Pb0.5Ca0.5HfO3/Ca0.5Ba0.5ZrO3 heterostructure, strained to Ba0.5Pb0.5HfO3 (001) / an ML model of a dielectric-dependent hybrid + spin-orbit coupling (remark: this method failed a lab check) / ΔEv (first layer relative to the second layer): 1.32 eV
Ba0.5Sr0.5Hf0.25Sn0.75O3/PbSn0.25Zr0.75O3 heterostructure, strained to LaGa0.75Sc0.25O3 (001) / an ML model of a dielectric-dependent hybrid + spin-orbit coupling (remark: this method failed a lab check) / ΔEv (first layer relative to the second layer): -1.41 eV
lanthanum scandate/strontium stannate heterostructure, strained to SrHfO3 (001) / an ML model of a dielectric-dependent hybrid + spin-orbit coupling (remark: this method failed a lab check) / ΔEv (first layer relative to the second layer): 0.60 eV
lanthanum scandate/barium titanate heterostructure, strained to SrTiO3 (001) / an ML model of a dielectric-dependent hybrid + spin-orbit coupling (remark: this method failed a lab check) / ΔEv (first layer relative to the second layer): -0.20 eV
BaTi0.25Hf0.75O3/strontium zirconate heterostructure, strained to La0.5Y0.5Ga0.25Sc0.75O3 (001) / an ML model of a dielectric-dependent hybrid + spin-orbit coupling (remark: this method failed a lab check) / ΔEv (first layer relative to the second layer): 0.26 eV
BaTi0.5Sn0.5O3/potassium tantalate heterostructure, strained to LaAlO3 (001) / an ML model of a dielectric-dependent hybrid + spin-orbit coupling (remark: this method failed a lab check) / ΔEv (first layer relative to the second layer): 0.08 eV
lanthanum lutetium oxide/Ca0.5Ba0.5ZrO3 heterostructure, strained to KNbO3 (001) / an ML model of a dielectric-dependent hybrid + spin-orbit coupling (remark: this method failed a lab check) / ΔEv (first layer relative to the second layer): 0.94 eV
β-Ga2O3/β-In0.5Al1.5O3 heterostructure, strained to β-Al0.75Ga1.25O3 (−201) / an ML model of a dielectric-dependent hybrid + spin-orbit coupling (remark: this method failed a lab check) / ΔEv (first layer relative to the second layer): -0.01 eV
silver niobate/Na0.5K0.5NbO3 heterostructure, strained to SrTiO3 (001) / an ML model of a dielectric-dependent hybrid + spin-orbit coupling (remark: this method failed a lab check) / ΔEv (first layer relative to the second layer): 0.86 eV
Ba0.5Ca0.5Hf0.25Ti0.75O3/KNb0.5Ta0.5O3 heterostructure, strained to SrTiO3 (001) / an ML model of a dielectric-dependent hybrid + spin-orbit coupling (remark: this method failed a lab check) / ΔEv (first layer relative to the second layer): 0.16 eV
strontium zirconate/lead titanate heterostructure, strained to KNbO3 (001) / an ML model of a dielectric-dependent hybrid + spin-orbit coupling (remark: this method failed a lab check) / ΔEv (first layer relative to the second layer): -1.58 eV
KNb0.75Ta0.25O3/Ba0.5Sr0.5Hf0.75Ti0.25O3 heterostructure, strained to Sr0.5Pb0.5Sn0.25Ti0.75O3 (001) / an ML model of a dielectric-dependent hybrid + spin-orbit coupling (remark: this method failed a lab check) / ΔEv (first layer relative to the second layer): 0.20 eV